V2TaPd3 (space group P63/mmc) | ML-DFT-PBEsol | magnitude of the spin polarization at the Fermi level 0.1 %